Crystal & Symmetry & Method & Remark & Result \\
\hline
Ho1 S4 Te2 Tm3 & I4̄2m & ML-r²SCAN & - & electron band mass 0.48 m₀ \\
Ce1 F12 K5 Na3 & Cc & ML-HSE & - & high-frequency dielectric constant 1.94 \\
cubic CuAu₃(100)/tetragonal La₂O₂Te(101) interface & - & ML-r2SCAN+rVV10 & this method failed a lab check & W_sep 1.08 J/m^2 \\
Si₀.₈₄Zr₀.₁₆O₁.₀₆₃N₀.₆₂₄ glass & - & ML-r2SCAN+rVV10 & a learned potential made the glass & per-atom formation energy -2.26 eV per atom \\